Predictions of a model fitted to DFT for real and hypothetical materials (not simulated directly).

[ML-DFT (r2SCAN)] Al10Sr4Zn7 (10-11) surface [P-3, #147]: work function = 3.5 eV
[ML-HSE06 with spin–orbit coupling] Al0.5Ga0.5As/In0.1875Al0.8125As0.375Sb0.625 on InP(001) (remark: this method failed a lab check): hole barrier from the first layer into the second = -0.4 eV
[ML-r2SCAN+rVV10] SbBO4 [I41/amd], (101) surface: ionization energy = 7.7 eV
[ML-r2SCAN+rVV10 with HSE06 band edges] P-3m1 La2O3(0001) on Pc Ag2ZnSiS4(010): valence offset (film less substrate) = -0.8 eV
[ML-r2SCAN+rVV10 with HSE06 band edges] thallium triiodide [P-31m, #162], Mg-on-Tl substitution (remark: further charges may be stable): transition level above valence band (0/-1) = 0.9 eV
[ML-r2SCAN+rVV10] bilayer NiOBr (space group 59) (remark: this method failed a lab check): work of separation = 0.28 J/m²
[ML-r2SCAN+rVV10] As4Pd3S15Te3 [Cm, #8]: mean electron mass = 0.8 m_e
[ML-r2SCAN on a learned potential's paths] CoFe2Sc2Si [P3m1, #156], diffusion of interstitial Si, path: the easiest: migration barrier = 1.2 eV
[ML-r2SCAN+rVV10] a-K0.77La0.19Y0.04O0.73 (remark: a learned potential made the glass): Young's modulus = 30 GPa
[ML-r2SCAN+rVV10 with HSE06 band edges] single-layer GaSe/TiN(110) interface (remark: this method failed a lab check): electron barrier = 0.9 eV
[ML-r2SCAN with HSE06 band edges] Ba2O6TaTm [Fm-3m, #225], O monovacancy, under the most favorable growth conditions for the defect (remark: further charges may be stable): formation energy with Fermi level in mid gap = -1.1 eV
[ML-r2SCAN+rVV10 with HSE06 band edges] Rb2Te3 [Cmc21, #36], Rb monovacancy, under the most favorable growth conditions for the defect (remark: further charges may be stable): formation energy with Fermi level in mid gap = 0.9 eV
[ML-r2SCAN with HSE06 band edges] AlN(0001)/MoB interface (remark: this method failed a lab check): electron barrier = 2.8 eV
[ML-DFT (r2SCAN)] CaMgNa2O8Ta2 [Pnma, #62]: mean electron mass = 0.9 m_e
[ML-r2SCAN with HSE06 band edges] germanium dioxide [P3121, #152], Cr-on-Ge substitution, under the most favorable growth conditions for the defect (remark: further charges may be stable): formation energy with Fermi level in mid gap = 0.8 eV
[ML-HSE06 with spin–orbit coupling] In0.0625Al0.8125Ga0.125As0.9375Sb0.0625/In0.3125Al0.6875As0.375P0.625 heterojunction grown on Si(001) (remark: this method failed a lab check): electron barrier from the first layer into the second = 0.0 eV
[ML-DFT (r2SCAN)] amorphous Ga25Te30Sn14Ni31 (remark: a learned potential made the glass): static dielectric constant = 22
[ML-r2SCAN+rVV10] film of YSi2(001) (I41/amd) on CrB(010) (Cmcm) (remark: this method failed a lab check): work of separation = 4.5 J/m²
[ML-DFT (r2SCAN)] Ga12Hf4Y3Zr2 [R-3m, #166]: shear modulus = 73 GPa
[ML-DFT (r2SCAN)] RbYb(SO4)2 [P2/c]: shear modulus = 22 GPa
[ML-r2SCAN+rVV10] amorphous Si77C23 at 2.560 g/cm³ (remark: a learned potential made the glass): Young's modulus = 161 GPa
[ML-DFT (r2SCAN)] Au13MoPdScZn3 [P4/mmm, #123]: estimated band gap = 0.0 eV
[ML-DFT (r2SCAN)] Al16InN19Y2 [Cmc21, #36]: static permittivity = 10
[ML-r2SCAN+rVV10] film of Pd(001) on Al-terminated 211 MAX-type Nb2AlC(0001) (remark: this method failed a lab check): work of separation = 5.0 J/m²